Estimated by a model fitted to DFT

Formula	Theory	Remark	Result
tetragonal TaRu(101) on a rhombohedral PdCoO2(0001) substrate	ML-r2SCAN+rVV10	-	separation work 5.68 J/m^2
antiperovskite Ti3AlC(110) on a rhombohedral CaPtF6(01-12) substrate	ML-r2SCAN+rVV10	this method failed a lab check: work of separation	separation work 5.78 J/m^2
P-3m1 PtTe2(0001) on P63/mmc Mg(10-10)	ML-r2SCAN+rVV10	-	separation work 0.91 J/m^2
P63/mmc Ti3Al(10-10) on F-43m CuI(100)	ML-r2SCAN+rVV10	this method failed a lab check: work of separation	separation work 1.71 J/m^2
hexagonal Sr3GaN3(0001) on a cubic BeSe(111)A substrate	ML-r2SCAN+rVV10	-	separation work 1.59 J/m^2
brookite-type TiO2(110) covered by Zn(0001)	ML-r2SCAN+rVV10	this method failed a lab check: a work of adhesion's change between two substrates	ideal work of separation (W_sep) 0.54 J/m^2
hexagonal MoC(10-10) on a lorándite TlAsS2(001) substrate	ML-r2SCAN+rVV10	this method failed a lab check: work of separation	separation work 0.68 J/m^2
cubic Laves phase ZrW2(111) on a hexagonal NbAu2(10-10) substrate	ML-r2SCAN+rVV10	-	separation work 5.72 J/m^2